Estimates for ideal, clean interfaces

Q: What does ML-r²SCAN+rVV10 give for R-3c Ni3C(10-14) on I-43d Th3Sb4(110) (remark: this method failed a lab check: work of separation)?
A: The work of separation is 3.29 J/m².

Task: estimate the ML-r²SCAN+rVV10 result for P63/mmc BaAgP(0001) on R-3 ZnGeO3(0001).
Answer: work of separation 1.04 J/m²

Task: estimate the ML-r²SCAN+rVV10 result for orthorhombic CaSnO3(001) on a ZnAl2O4(110) substrate.
Answer: work of separation 2.95 J/m²

Q: What does ML-r²SCAN+rVV10 give for P21/m ZrTe3(001) on I4/mmm Ba3In2O6(001) (remark: this method failed a lab check: work of separation)?
A: The work of separation is 0.35 J/m².

Task: estimate the ML-r²SCAN+rVV10 result for Al(111) on LiCl(110) (rock salt structure) (remark: this method failed a lab check: a work of adhesion's change between two substrates).
Answer: work of separation 0.28 J/m²

Q: What does ML-r²SCAN+rVV10 give for Sn2S3(001) on an InPS4(100) substrate?
A: The work of separation is 0.23 J/m².

Q: What does ML-r²SCAN+rVV10 give for YGe3(010) on an Y2BiO2(001) substrate?
A: The work of separation is 3.15 J/m².

Q: What does ML-r²SCAN+rVV10 give for FeS2(100) on a t-HfO2(100) substrate?
A: The work of separation is 0.56 J/m².

Task: estimate the ML-r²SCAN+rVV10 result for Im-3m W(100) on P4/mmm TiAl(001).
Answer: work of separation 5.55 J/m²

Q: What does ML-r²SCAN+rVV10 give for P63/mmc Be(0001) on Pm-3m HfIr3(111)?
A: The work of separation is 4.68 J/m².

Q: What does ML-r²SCAN+rVV10 give for LaBi(100) on a ScAuSn(100) substrate (remark: this method failed a lab check: work of separation)?
A: The work of separation is 1.76 J/m².

Q: What does ML-r²SCAN+rVV10 give for CdTe(110) on an YNiSb(110) substrate?
A: The work of separation is 1.6 J/m².

Q: What does ML-r²SCAN+rVV10 give for Sn(100) on a BeSe(110) substrate (remark: this method failed a lab check: work of separation)?
A: The work of separation is 0.34 J/m².

Q: What does ML-r²SCAN+rVV10 give for YPt3(110) on a LaMg(110) substrate?
A: The work of separation is 4.68 J/m².

Q: What does ML-r²SCAN+rVV10 give for Hf2Si(001) on a BaMoO3(100) substrate?
A: The work of separation is 3.83 J/m².

Q: What does ML-r²SCAN+rVV10 give for AgMg(110) on Y2Si2O7(110) (thortveitite structure) (remark: this method failed a lab check: a work of adhesion's change between two substrates)?
A: The work of separation is 1.05 J/m².

Task: estimate the ML-r²SCAN+rVV10 result for CuInS2(110) on a TlBr(110) substrate.
Answer: work of separation 0.58 J/m²

Q: What does ML-r²SCAN+rVV10 give for ZnTe(110) on a cubic CdSe(110) substrate?
A: The work of separation is 0.95 J/m².

Task: estimate the ML-r²SCAN+rVV10 result for the Cd(0001)–Ti-terminated Ti2AlC(0001) interface (remark: this method has passed no lab check, and failed one on pairs that react).
Answer: work of separation 3.11 J/m²

Task: estimate the ML-r²SCAN+rVV10 result for I4/mcm TiSb2(112) on I4/mmm Mn2Au(110).
Answer: work of separation 2.06 J/m²

Task: estimate the ML-r²SCAN+rVV10 result for C2221 Y3TaO7(110) on Pna21 MgSiN2(100).
Answer: work of separation 1.77 J/m²

Q: What does ML-r²SCAN+rVV10 give for Ti(0001) on a ScAl3(100) substrate?
A: The work of separation is 3.86 J/m².

Q: What does ML-r²SCAN+rVV10 give for P63/mcm Ti5Si3(10-10) on R-3m PdCoO2(0001)?
A: The work of separation is 5.77 J/m².

Task: estimate the ML-r²SCAN+rVV10 result for ScB2(10-11) on a Zr3AlN(021) substrate.
Answer: work of separation 3.62 J/m²